Estimated by a model fitted to DFT

Task: estimate the ML-r²SCAN+rVV10 result for a cubic Cu₃TaS₄ (100)/rhombohedral NaInS₂ (101̄4) junction.
Answer: interface separation energy 0.8 J/m2

Task: estimate the ML-r²SCAN+rVV10 result for a tetragonal WB (001)/orthorhombic Pt₂Ge₃ (100) junction.
Answer: interface separation energy 2.92 J/m2

Task: estimate the ML-r²SCAN+rVV10 result for Pnma SrY2O4(100) on Cmcm InVO4(010).
Answer: interface separation energy 0.76 J/m2

Q: What does ML-r²SCAN+rVV10 give for a cubic Ni (111)/tetragonal TaAs (001) junction?
A: The interface separation energy is 4.94 J/m2.